# Neural-network predictions for known or invented materials

When Ge21Te27S52 glass (at.%) is calculated with ML-DFT-r2SCAN (remark: a learned potential made the glass), the DC dielectric constant is 10.3.
When Sc6Nb5GeB15 (#63) is calculated with ML-DFT-r2SCAN, the shear modulus is 183 GPa.
When RbBeRhS3 (#63) is calculated with ML-DFT-HSE06, the estimated bandgap energy is 1.77 eV.
We ran ML-r2SCAN+rVV10 with HSE06 band edges on Mg on In's site in HgIn4P4S (R3m) (in the growth that favours it most) (remark: further charges may be stable) and found that its formation energy for E_F in the middle of the band gap is 1.52 eV.
When MnGa2MoRu2 (I213) is calculated with ML-DFT-HSE06, the enthalpy of formation is -0.23 eV atom⁻¹.
We ran an ML model of a dielectric-dependent hybrid + SOC on the junction between β-Al0.5In0.25Ga1.25O3 and β-AlInxGa1−xO3 (x = 0.5), strained to β-Ga2O3 (001) (remark: this method failed a lab check) and found that its conduction band offset E_c(β-AlIn0.5Ga0.5O3) − E_c(β-Al0.5In0.25Ga1.25O3) is -0.06 eV.
We ran ML-DFT-r2SCAN on NaCo3Be2 (#123) and found that its K_0 is 69 GPa.
When (HfO2)0.911(Ga2O3)0.047(GeO2)0.042 glass is calculated with ML-r2SCAN+rVV10 (remark: a learned potential made the glass), the mass per unit volume is 8.99 g/cc.
We ran ML-DFT-r2SCAN on Mn14Si3Ge3 (Cmm2) and found that its K_0 is 98 GPa.
We ran ML-HSE06 + SOC on the junction between In0.75Ga0.25As0.8125P0.1875 and Zn0.625Mg0.375Se0.1875Te0.8125, strained to GaAs (001) (remark: this method failed a lab check) and found that its valence band offset E_v(In0.75Ga0.25As0.8125P0.1875) − E_v(Zn0.625Mg0.375Se0.1875Te0.8125) is 0.16 eV.
When glassy Ba88Hf5Sb7 (at.%) is calculated with ML-r2SCAN+rVV10 (remark: a learned potential made the glass), the elastic modulus is 16.9 GPa.
We ran ML-r2SCAN with HSE06 band edges on WSi2/4H-SiC(000-1) (remark: this method failed a lab check) and found that its electron injection barrier is 1.54 eV.